Learned estimates of DFT results for real and hypothetical materials.

1. HfTc2Sb (Fm-3m): ML-r2SCAN+rVV10 interband part of Im ε(ω) at a photon energy of 3 eV 22.6
2. orthorhombic Sr2MgZnF8 (C222, no. 21): ML-r2SCAN+U shifted to the HSE06 gap zero-frequency electronic birefringence Δn(0) 0.0097
3. orthorhombic SrAu5Ga2 (Immm, no. 71): ML-r²SCAN Debye characteristic temperature 160 K
4. hexagonal Tb2Ge(SO4)2(NbO3)2 (P-6c2, no. 188): ML-r2SCAN+U elastic modulus c44 41.8 GPa
5. orthorhombic HfW2C2 (Immm, no. 71): ML-r²SCAN sound velocity vT (shear mode) 3.24 km s⁻¹
6. Yb3Co10Ir4RuRh2 (Amm2): ML-r²SCAN lowest of the three principal unscreened plasma energies 2.27 eV
7. rhombohedral BiTi2O6 (R32, no. 155), neutral oxygen-site vacancy: ML-r²SCAN vacancy-induced change in total magnetic moment -0.008 Bohr magnetons
8. hexagonal CuSrGa2O4 (P-6m2, no. 187): ML-r2SCAN shifted to the HSE06 gap predicted absorption onset relative to the band gap 0.795 eV